Estimated by a model fitted to DFT

[ML-estimated HSE06] 3C-SiC, Al substituting for C directly beside an interstitial Na atom: complex binding energy for total charge 0 = 0.88 eV
[estimated HSE06] bulk hexagonal BN, V_B-Cu_i pair: charge-conserving binding energy for v_B(-2) + Cu_i(0) → v_B–Cu_i(-2) = 5.76 eV
[ML-estimated HSE06] InGaZnO4 (P2/m), complex of Nb on the Zn site and the In vacancy, an ordered alloy: binding energy (positive if they attract) (Nb_Zn(+3) + v_In(0) → Nb_Zn–v_In(+3)) = 0.23 eV
[ML-estimated HSE06] α-Al2O3, P at a site normally held by O in the first coordination shell of Lu on the Al sublattice: binding energy (attraction positive) for Lu_Al(0) + P_O(0) → Lu_Al–P_O(0) = 0.19 eV
[surrogate HSE06] HfZrO4 (Pc), O_i defect and the Si-on-Hf substitution side by side, an ordered alloy: binding energy associated with Si_Hf(+1) + O_i(0) → Si_Hf–O_i(+1) = 1.04 eV
[estimated HSE06] β-Ga2O3 (C2/m), W on Ga's site next to a vacancy of O: Fermi-level-dependent binding energy at the host's own trapped hole's level = -1.85 eV
[ML-HSE06] alpha-quartz GeO2 (P3121), interstitial Co atom and Zr occupying one Ge site on neighbouring sites: energy gain upon Zr_Ge(0) + Co_i(+1) → Zr_Ge–Co_i(+1) = 0.23 eV
[ML-HSE06] β-Si3N4, Na on the Si sublattice next to one Na atom in place of a host Si atom: energy lowering upon pairing, Na_Si(-3) + Na_Si(-3) → Na_Si–Na_Si(-6) = -2.69 eV